Q: What does ML-HSE06 hybrid DFT give for Ba2Sb2O7 (Imma)?
A: The static dielectric constant is 15.3.

Q: What does ML-r²SCAN+rVV10 give for Cs3BeI5 (Pbca)?
A: The static dielectric constant is 6.33.

Task: estimate the ML-r2SCAN meta-GGA result for Cu2ZnSiTe2S2 (Fmm2).
Answer: static dielectric constant 11.7

Q: What does ML-r²SCAN and r²SCAN+rVV10 give for BeCd3Te4 (Amm2)?
A: The static dielectric constant is 10.2.

Task: estimate the ML-r2SCAN meta-GGA result for LiThBO4 (I-4).
Answer: static dielectric constant 17.0

Q: What does ML-r²SCAN and HSE06 give for AsScF6 (P-1)?
A: The static dielectric constant is 10.9.

Q: What does ML-r²SCAN+U and HSE06 give for Mg4Mn4Sn3Ge9O32 (P63mc)?
A: The static dielectric constant is 10.5.

Task: estimate the ML-r²SCAN+U and HSE06 result for NaScCoWO6 (P21).
Answer: static dielectric constant 18.4

Q: What does ML-r2SCAN meta-GGA give for MgGaAlSnO6 (Pna21)?
A: The static dielectric constant is 11.3.

Task: estimate the ML-r²SCAN and HSE06 result for BeCr2Se4 (P2/m).
Answer: static dielectric constant 12.1

Q: What does ML-r2SCAN meta-GGA give for CaRh2(SO3)4 (P2/m)?
A: The static dielectric constant is 7.5.

Q: What does ML-r²SCAN and r²SCAN+rVV10 give for ZnBe2S3 (Fdd2)?
A: The static dielectric constant is 7.8.

Q: What does ML-r²SCAN and r²SCAN+rVV10 give for strontium chloride (R-3m)?
A: The static dielectric constant is 5.64.

Q: What does ML-r²SCAN+rVV10 and HSE06 give for TiMn2SnAs2H10O8 (P-1)?
A: The static dielectric constant is 8.3.

Q: What does ML-r²SCAN+U and HSE06 give for CaNiGe2O6 (P21)?
A: The static dielectric constant is 9.2.

Q: What does ML-HSEsol give for ZnSnP2 (I-42d)?
A: The static dielectric constant is 11.9.